Estimated by a model fitted to DFT

Formula; Method; Remark; Work of separation [J/m²]
P6_3/mcm Hf5Si3 (0001)/Cmcm AgCuS (001) interface; ML-estimated r2SCAN+rVV10; this method failed a lab check: work of separation; 3.5
Im-3m Nb(100) on Fm-3m ThN(100); ML-estimated r2SCAN+rVV10; -; 2.8
Fm-3m NaCl (110)/Pnma SrSnO3 (001) interface; ML-estimated r2SCAN+rVV10; -; 1
Pna2_1 ZnCl2 (010)/F-43m CdSe (100) interface; ML-estimated r2SCAN+rVV10; -; 0.8
P2_1/m ZrTe3 (001)/I-42d CuInSe2 (110) interface; ML-estimated r2SCAN+rVV10; this method failed a lab check: work of separation; 0.4
P-31m Li2ZrF6 (10-10)/Fm-3m Na2Te (110) interface; ML-estimated r2SCAN+rVV10; -; 0.4
P213 CoSi(110) on Cmce CoGe2(110); ML-estimated r2SCAN+rVV10; -; 3.1
P63/mmc Mo2GaC(0001) on I4/mcm Ir3Si(101); ML-estimated r2SCAN+rVV10; -; 5.9